| Crystal | Symmetry | System | Method | Remark | ΔE$_{f}$ of the defect at midgap under optimal growth conditions for its formation [eV] |
|---|---|---|---|---|---|
| nickel monoxide | No. 186 | titanium substitutional on nickel (Ti$_{Ni}$) | an ML model of the study of a defect (r2SCAN, against HSE06's band edges) | further charges may be stable | 1.7 |